Hf7As14HRhS44 (space group P-1, no. 2) by ML-r2SCAN+rVV10 and r2SCAN => electron Frohlich coupling 1.56
GaCoLa3S7 (space group P6_3, no. 173), (10-10) slab, from the bulk band edges by ML-r2SCAN meta-GGA => electron affinity 4.47 eV